Estimates for ideal, clean interfaces

AuZn (110) (Pm$\bar{3}$m)/NiSi$_{2}$ (111) (Fm$\bar{3}$m) stack
functional: estimated r2SCAN+rVV10
interfacial work of separation: 2.21 J/m^2

P21/m Ir4Si5(100) on Fm-3m SrF2(111)
functional: estimated r2SCAN+rVV10
remark: this method failed a lab check: work of separation
interfacial work of separation: 0.61 J/m^2